Estimated by a model fitted to DFT

Compound; Symmetry; Case; Functional; Result
monoclinic HfO2; P21/c; C on Hf's site next to P on Hf's site; ML-predicted HSE06; Eb ((C_Hf–P_Hf)⁻ from C_Hf⁰ + P_Hf⁻, positive if bound) 1.67 eV
α-quartz SiO2; P3221; Sn on Si's site next to a vacancy of Si; ML-HSE06; Eb ((Sn_Si–V_Si)⁻ from Sn_Si⁰ + V_Si⁻, positive if bound) 2.68 eV
4H-SiC; P63mc; (C_i + Li_i) complex; ML-predicted HSE06; Eb ((C_i–Li_i)³⁺ from C_i²⁺ + Li_i⁺, positive if bound) -0.57 eV
zinc-blende GaAs; F-43m; (Ga_As + Mg_Ga) complex; estimated HSE06; Eb ((Ga_As–Mg_Ga)²⁻ from Ga_As⁻ + Mg_Ga⁻, positive if bound) -0.32 eV
anatase (TiO2); -; (Li_Ti + Mg_Ti) complex; surrogate HSE06; Eb ((Li_Ti–Mg_Ti)⁵⁻ from Li_Ti³⁻ + Mg_Ti²⁻, positive if bound) -0.58 eV
baddeleyite (ZrO2); -; (Ga_Zr + Ni_i) complex; ML-predicted HSE06; Eb ((Ga_Zr–Ni_i)⁰ from Ga_Zr⁻ + Ni_i⁺, positive if bound) 0.94 eV
ZnGaInO4; P2/m; (Al_Ga + Te_O) complex, an ordered alloy; ML-estimated HSE06; Eb (EF at the VBM, positive if bound) 0.32 eV
theta-Al2O3; -; (F_O + Ta_Al) complex; ML-estimated HSE06; Eb ((F_O–Ta_Al)³⁻ from F_O⁻ + Ta_Al²⁻, positive if bound) 1.65 eV